Estimates from a network trained on simulations

We ran ML-r²SCAN+rVV10 on monolayer SnSe2 on Pt3Sn(111) and found that its unrelaxed interfacial cleavage energy is 1.5 J/m2.
When O2NiZnSn4 in Amm2, No. 38 is calculated with ML-DFT (r2SCAN), the plasma frequency is 4.3 eV.
We ran ML-r²SCAN+rVV10 with HSE06 band edges on single-layer PtSe2/Ag(100) (remark: this method failed a lab check) and found that its barrier height Φ_Bn is 0.8 eV.
We ran ML-DFT (r2SCAN) on BaMgMnO3 in Cmcm and found that its E_form is -2.5 eV/atom.
We ran ML-r²SCAN+rVV10 on Sb12H9AuCl3N3 in P-1 and found that its hole effective mass m_h* is 1.2 m0.
We ran ML-DFT (r2SCAN) on a (0 0 1)-oriented Sr2HoFe2GaO8 surface in Pm, No. 6 and found that its energy of adsorption of CO (r²SCAN meta-GGA) is -0.7 eV.
We ran ML-DFT (r2SCAN) on amorphous Si89Y11 oxynitride with 53% N (remark: a learned potential made the glass) and found that its static dielectric constant is 8.
When melt-quenched amorphous 46Ga2O3-45.3ZnO-8.8SiO2 (mol%) is calculated with ML-r²SCAN+rVV10 (remark: a learned potential made the glass), the energy of formation is -2.0 eV/atom.
When the (105) surface of CoScGa3 in I4mm is calculated with ML-DFT (r2SCAN), the E_surf is 1.3 J/m2.
We ran ML-DFT (r2SCAN) on Hf2Rh5Al in Pmmn, No. 59 and found that its plasma frequency is 3.0 eV.
We ran ML-r²SCAN+rVV10 with HSE06 band edges on N_S in SrAu2S2 in I4_1/amd, No. 141 (remark: further charges may be stable) and found that its transition level ε(-/0) measured from the VBM is 1.0 eV.
We ran ML-r²SCAN+rVV10 on Sc6InTe3S2 in C2/m, No. 12 and found that its incompressibility is 78 GPa.
We ran ML-hybrid DFT (HSE06) on C11H10ClNO3 in P2_1, No. 4 and found that its optical dielectric constant is 2.8.
When melt-quenched amorphous 51.5Al2O3-40.9SrO-7.6SiO2 (mol%) is calculated with ML-r²SCAN+rVV10 (remark: a learned potential made the glass), the energy of formation is -3.3 eV/atom.
We ran ML-HSE06 with spin–orbit coupling on an AlAs1−xPx (x = 0.3125)/In0.4375Ga0.5625As0.1875P0.8125 heterostructure (substrate: GaAs(001)) (remark: this method failed a lab check) and found that its valence band offset ΔE_v (positive if lower in In0.4375Ga0.5625As0.1875P0.8125) is -0.3 eV.
When In2Fe2Si2N in C2/m, No. 12 is calculated with ML-DFT (r2SCAN), the modulus of rigidity is 46 GPa.